| crystal | method | remark | effective work function [eV] |
|---|---|---|---|
| crystalline W3Ir on a-HfO2, with 2 O/nm² at the interface | ML-DFT-r2SCAN | a learned potential made the glass; this method failed a lab check | 4.33 |
| BeZr on a-Al2O3 | ML-DFT-r2SCAN | a learned potential made the glass; this method failed a lab check | 3.64 |
| crystalline Tc3Mo on a-Al2O3, with 4.5 O/nm² at the interface | ML-DFT-r2SCAN | a learned potential made the glass; this method failed a lab check | 4.81 |
| Y3Ta on a-ZrO2 | ML-DFT-r2SCAN | a learned potential made the glass; this method failed a lab check | 3.57 |
| crystalline NiW on a-HfO2, with 4.5 O/nm² at the interface | ML-DFT-r2SCAN | a learned potential made the glass; this method failed a lab check | 4.56 |
| MgN on amorphous HfSiO4 | ML-DFT-r2SCAN | a learned potential made the glass; this method failed a lab check | 3.83 |
| crystalline Hf3WN4 on a-Al2O3 | ML-DFT-r2SCAN | a learned potential made the glass; this method failed a lab check | 4.87 |
| Sr3Hf on a-HfO2 | ML-DFT-r2SCAN | a learned potential made the glass; this method failed a lab check | 3.24 |
| crystalline HfAu on amorphous ZrO2 | ML-DFT-r2SCAN | a learned potential made the glass; this method failed a lab check | 3.66 |
| Hf3Al on amorphous HfO2 with 7 O/nm² between them | ML-DFT-r2SCAN | a learned potential made the glass; this method failed a lab check | 3.52 |
| Pt3In on a-Al2O3 | ML-DFT-r2SCAN | a learned potential made the glass; this method failed a lab check | 4.89 |
| Co3Zr on a-HfO2, with 4.5 O/nm² at the interface | ML-DFT-r2SCAN | a learned potential made the glass; this method failed a lab check | 4.14 |
| Ru3Be on a-HfO2, with 2 O/nm² at the interface | ML-DFT-r2SCAN | a learned potential made the glass; this method failed a lab check | 4.46 |
| AlSn on a-Al2O3, with 2 O/nm² at the interface | ML-DFT-r2SCAN | a learned potential made the glass; this method failed a lab check | 3.93 |
| largely disordered NiPb on a-Al2O3 | ML-DFT-r2SCAN | a learned potential made the glass; this method failed a lab check | 4.08 |
| Cd3Fe on a-SiO2 | ML-DFT-r2SCAN | a learned potential made the glass; this method failed a lab check | 3.82 |